| crystal | symmetry | case | theory | remark | result |
|---|---|---|---|---|---|
| amorphous Se51As17Ga6S26 | - | - | ML-r2SCAN | a learned potential made the glass | static relative permittivity 9.5 |
| Nb2GaRhO8 | I4/mcm | - | ML-PBEsol | - | ΔHf -2.06 eV per atom |
| AmSe2I2 | P-1 | - | ML-HSE06 | - | estimated band gap 0.74 eV |
| InGaAs (18.75% In)/GaAsSb (6.25% Sb) on a (001) GaAs substrate | - | - | ML-HSE06 + spin-orbit coupling | this method failed a lab check | conduction band offset of GaAs0.9375Sb0.0625 with respect to In0.1875Ga0.8125As 0.15 eV |
| PtZn on AlAs(110) | - | - | ML-r2SCAN | - | energy per unit interface area 0.69 J/m^2 |
| a-Sm0.9Al0.1O1.09N0.27–GaN interface | - | - | ML-r²SCAN with hybrid band edges | a learned potential made the glass; this method failed a lab check; 4f levels left out | conduction-edge offset (Sm0.9Al0.1O1.09N0.27 relative to GaN) 1.02 eV |
| silicon-tellurium-sulfur glass (35 at.% Si, 50 at.% Te and 15 at.% S) | - | - | ML-r²SCAN+rVV10 | a learned potential made the glass | modulus of elasticity in tension 16.5 GPa |
| Pt12ZnSn3 | P4/mmm | - | ML-r2SCAN | - | ΔHf -0.39 eV per atom |
| Li2SrMo6Se6S2 | P1 | - | ML-r²SCAN+rVV10 | - | G 33.7 GPa |
| a-SiO2/(Nb,Ti)Ox/a-HfO2 (Nb:Ti = 75:25 in the interlayer) | - | - | ML-r2SCAN | a learned potential made the glass; this method failed a lab check; the HfO2 is largely crystalline | ΔVt -0.199 V |
| Ni in Rh at 800 K | - | - | ML-r2SCAN | - | ΔG_seg (bulk → GB) -0.21 eV |
| Sr0.5Ca0.5TiO3/SrSnO3 on a (001) PbZrO3 substrate | - | - | an ML model of a dielectric-dependent hybrid + spin-orbit coupling | this method failed a lab check | valence band offset of Sr0.5Ca0.5TiO3 with respect to SrSnO3 0.99 eV |
| MoO2(10-1) (P21/c) on PtS(101) (P42/mmc) | - | - | ML-r²SCAN+rVV10 with HSE06 band edges | this method failed a lab check | electron barrier height 0.90 eV |
| Sr7Cu5MoO5 | P3m1 | (11-20) face | ML-RPBE | - | Ead of H using RPBE -0.60 eV |
| Ca7Mn17CdBr8F42 | Pmc21 | - | ML-r²SCAN+U+rVV10 | - | ΔHf -3.02 eV per atom |
| CaCuSb | P63/mmc | (10-10) face | ML-r²SCAN+rVV10 | - | surface formation energy 1.09 J/m^2 |
| crystalline TaWC2 on amorphous SiO2 | - | - | ML-r2SCAN | a learned potential made the glass; this method failed a lab check | effective gate work function φm,eff 4.09 eV |
| ZnP2(001) (P43212)/HfSiO4(100) (I41/amd) interface | - | - | ML-r²SCAN+rVV10 with HSE06 band edges | - | valence band offset of ZnP2 with respect to HfSiO4 3.90 eV |
| Hg7Tl2 | P-31m | (10-10) face | ML-r²SCAN+rVV10 | - | WF 4.05 eV |
| Be2SnSiN4 | I-4 | - | ML-r²SCAN, quasi-harmonic to first order | - | r2SCAN-calculated average linear thermal expansivity at T = 300 K 4.2 10⁻⁶/K |
| Ca2PdS2O9 | P21 | Li interstitial defect | ML-HSE06 | further charges may be stable | (+/0) thermodynamic transition level above the valence band edge 2.56 eV |
| ScPSe4 | C2/m | T/K = 300 | ML-r²SCAN+rVV10 | - | lattice contribution to thermal conductivity in the isotopically pure limit 1.84 W/(m K) |
| Co2Si(100) (Pnma) deposited on PbTi3O7(001) (P21/m), coincidence cell 2 | - | - | ML-r²SCAN+rVV10 | this method failed a lab check | interface separation energy 2.08 J/m^2 |
| Zr3MnPt2 | P4/mmm | - | ML-r2SCAN | - | plasma frequency 4.46 eV |
| In3Ga2PtAu3 | Pm | - | ML-r2SCAN | - | plasma frequency 6.22 eV |
| a-HfO2 with a crystalline Zn overlayer, interfacial oxygen 4.5 nm⁻² | - | - | ML-r2SCAN | a learned potential made the glass | work of separation W_sep without relaxation 2.79 J/m^2 |
| amorphous C53Si47 at 2.741 g/cm³ | - | - | ML-r²SCAN+rVV10 | a learned potential made the glass | modulus of elasticity in tension 283 GPa |
| Mn2Fe6H | Fm-3m | - | ML-r2SCAN | - | K0 143 GPa |
| Fe3Pt | R-3m | (10-14) face | an ML model of the study of adsorption in HSE06 (starting from r²SCAN's structures) | - | HSE06 adsorption energy of OH -0.78 eV |
| W(110) bonded to LaAlO3(11−20) (rhombohedral perovskite type) | - | - | ML-r²SCAN+rVV10 with HSE06 band edges | - | electron barrier height 1.37 eV |
| Mg2Nb2MnO8 | P1 | - | ML-r²SCAN+U | - | mh* 15.2 m₀ |
| FePt6In | P4/mmm | neutral Fe vacancy, Fe-rich | ML-r2SCAN | - | ΔEf 1.68 eV |